1. amorphous SiO2/HfO2 with a mixed-oxide dipole layer (75% Ba, 25% Ag): ML-r²SCAN (remark: a learned potential made the glass; this method failed a lab check; the HfO2 is largely crystalline) threshold shift -1.344 V
2. Ni3Sb [I4/mmm]: ML-r2SCAN, quasi-harmonic to first order mean linear thermal expansion at 300 K by r2SCAN 13.3 10⁻⁶/K
3. In0.625Al0.375As0.8125P0.1875–GaAs0.625Sb0.375 heterointerface, pseudomorphic on In0.625Al0.375As(001): ML-HSE06 + spin-orbit coupling (remark: this method failed a lab check) hole barrier from the first layer into the second -0.62 eV
4. Fm-3m CaS(100) on Pnma GdScO3(100): ML-r2SCAN+rVV10 with HSE06 band edges (remark: 4f levels left out) valence offset (film less substrate) 1.45 eV